hexagonal GaN (10-10) with a MgPd (110) overlayer by ML-r2SCAN+rVV10 (remark: this method failed a lab check) => work of separation 2.01 J/m²